A fitted model's guesses for known or invented materials (not calculations).

| formula | space group | theory | elastic constant (C13) [GPa] |
|---|---|---|---|
| Zr4CuAu3 | Pm | ML-r²SCAN | 105 |
| S₂SrSi₆ | P6/mmm, No. 191 | ML-r²SCAN | 33 |
| Y₂ScRu | Imm2, No. 44 | ML-r²SCAN | 42 |
| CaPd₂SnSi | R3̄, No. 148 | ML-r²SCAN | 75 |
| Zr₂WSe₇ | P1, No. 1 | ML-r2SCAN+rVV10 | 17 |
| BaScBSe₄ | P2₁/m, No. 11 | ML-r²SCAN | 31 |
| LaMnRhSi₂ | I4̄m2, No. 119 | ML-r²SCAN | 80 |
| ZrMnO(BO₃) | Pnma, No. 62 | ML-r2SCAN+U | 112 |
| Zr₃FePtIrAl₃ | P6̄, No. 174 | ML-r²SCAN | 134 |
| Ca₂NiCl₆ | I4/mmm, No. 139 | ML-r²SCAN | 20 |
| Mn₆AlCuIr₂W | I4mm, No. 107 | ML-r²SCAN | 118 |
| Pt3Ga2Si4 | P-3m1 | ML-r²SCAN | 113 |
| Mo₄AuIn₃ | P4/mmm, No. 123 | ML-r²SCAN | 124 |
| CaY₂AlN | P4/mmm, No. 123 | ML-r²SCAN | 37 |
| GdY14Mg2Zn7Ru14 | P4/mmm | ML-r²SCAN | 69 |
| Ag₂Al₂Se₃S | C2, No. 5 | ML-r2SCAN+rVV10 and r2SCAN | 50 |
| NbTiGe₂Sb₂ | P4mm, No. 99 | ML-r²SCAN | 61 |
| Fe₃SiNi₁₂Rh₃ | P4mm, No. 99 | ML-r²SCAN | 172 |
| TaV₅S₆ | C2/m, No. 12 | ML-r²SCAN | 61 |
| Pd3PtAg2Ga3 | P-62m | ML-r²SCAN | 120 |
| TbMg4B2Rh4 | R3m | ML-r²SCAN | 76 |
| MnRhSe₂ | Pmm2, No. 25 | ML-r2SCAN+rVV10 | 21 |
| TlKH₄ | Aem2, No. 39 | ML-r²SCAN | 8 |
| ZnF₂ | P3m1, No. 156 | ML-r2SCAN+rVV10 and r2SCAN | 70 |